Ba8SrCdTe10 (P312)
functional: ML-r2SCAN with spin–orbit coupling
magnitude of the conduction-band spin splitting: 0.0 meV

Rb2CaSbH (P4/mmm)
functional: ML-r2SCAN with spin–orbit coupling
magnitude of the conduction-band spin splitting: 0.0 meV

TlH2OBr (P312)
functional: ML-r2SCAN with spin–orbit coupling
magnitude of the conduction-band spin splitting: 45.0 meV

Sr2NbO(PO4)2F (P21)
functional: ML-r2SCAN with spin–orbit coupling
magnitude of the conduction-band spin splitting: 0.0 meV

Rb2ZnH4 (Pnma)
functional: ML-r2SCAN with spin–orbit coupling
magnitude of the conduction-band spin splitting: 0.0 meV

K2SnS3 (C2/m)
functional: ML-r2SCAN with spin–orbit coupling
magnitude of the conduction-band spin splitting: 0.0 meV

SrHg2Si2O7 (Pmn21)
functional: ML-r2SCAN with spin–orbit coupling
magnitude of the conduction-band spin splitting: 0.0 meV

KSbS4 (C2/c)
functional: ML-r2SCAN with spin–orbit coupling
magnitude of the conduction-band spin splitting: 0.0 meV

K8Sb2Te (Immm)
functional: ML-r2SCAN with spin–orbit coupling
magnitude of the conduction-band spin splitting: 0.0 meV

ZnPdScF7 (P21/c)
functional: ML-r2SCAN with spin–orbit coupling
magnitude of the conduction-band spin splitting: 0.0 meV

CsUSiSe3O5 (P21/m)
functional: ML-r2SCAN with spin–orbit coupling
magnitude of the conduction-band spin splitting: 0.0 meV

Fr2KMg2H7 (I4/mmm)
functional: ML-r2SCAN with spin–orbit coupling
magnitude of the conduction-band spin splitting: 0.0 meV

ZnSeP (C2/m)
functional: ML-r2SCAN with spin–orbit coupling
magnitude of the conduction-band spin splitting: 0.0 meV

TeSiSe (Pmn21)
functional: ML-r2SCAN with spin–orbit coupling
magnitude of the conduction-band spin splitting: 5.3 meV

KAgMgO2 (P2/c)
functional: ML-r2SCAN with spin–orbit coupling
magnitude of the conduction-band spin splitting: 0.0 meV

Cs2K2HgBi2 (P1)
functional: ML-r2SCAN with spin–orbit coupling
magnitude of the conduction-band spin splitting: 8.0 meV

K2U3Ti4O18 (P-1)
functional: ML-r2SCAN with spin–orbit coupling
magnitude of the conduction-band spin splitting: 0.0 meV

CuGaI3Cl (P1)
functional: ML-r2SCAN with spin–orbit coupling
magnitude of the conduction-band spin splitting: 16.1 meV

RbGa3S5 (P21/c)
functional: ML-r2SCAN with spin–orbit coupling
magnitude of the conduction-band spin splitting: 0.0 meV

KSH (P21/m)
functional: ML-r2SCAN with spin–orbit coupling
magnitude of the conduction-band spin splitting: 0.0 meV

Na2CaMgSb2 (P-4m2)
functional: ML-r2SCAN with spin–orbit coupling
magnitude of the conduction-band spin splitting: 0.0 meV

C9H11NO5Se (P21)
functional: ML-r2SCAN with spin–orbit coupling
magnitude of the conduction-band spin splitting: 0.0 meV

Mg2PdO(PO4)2 (Cc)
functional: ML-r2SCAN with spin–orbit coupling
magnitude of the conduction-band spin splitting: 0.2 meV

Ca3Ce2TiN6 (C2/m)
functional: ML-r2SCAN with spin–orbit coupling
magnitude of the conduction-band spin splitting: 0.0 meV

SrTa2CoO8 (P1)
functional: ML-r2SCAN with spin–orbit coupling
magnitude of the conduction-band spin splitting: 8.0 meV

Rb2Zr(PO4)2 (P-3)
functional: ML-r2SCAN with spin–orbit coupling
magnitude of the conduction-band spin splitting: 0.0 meV

La2WO5(O2) (C2/c)
functional: ML-r2SCAN with spin–orbit coupling
magnitude of the conduction-band spin splitting: 0.0 meV

Ag2GaAlO4 (P-3m1)
functional: ML-r2SCAN with spin–orbit coupling
magnitude of the conduction-band spin splitting: 0.0 meV

Ca4SrTe5 (R-3m)
functional: ML-r2SCAN with spin–orbit coupling
magnitude of the conduction-band spin splitting: 0.0 meV

RbScCl4 (P2/m)
functional: ML-r2SCAN with spin–orbit coupling
magnitude of the conduction-band spin splitting: 0.0 meV

Sr2Ni2O3 (C2/m)
functional: ML-r2SCAN with spin–orbit coupling
magnitude of the conduction-band spin splitting: 0.0 meV

RbLiThSe3 (Cmcm)
functional: ML-r2SCAN with spin–orbit coupling
magnitude of the conduction-band spin splitting: 0.0 meV